Surrogate-model predictions

Crystal, Functional, Remark, Ideal work of separation [J/m²]
rhombohedral SmSI(0001) on a cubic PbSe(111) substrate, ML-estimated r2SCAN+rVV10, -, 0.3
P-6m2 NbN(10-11) on Fm-3m NaCl(100), ML-estimated r2SCAN+rVV10, this method failed a lab check: work of separation, 1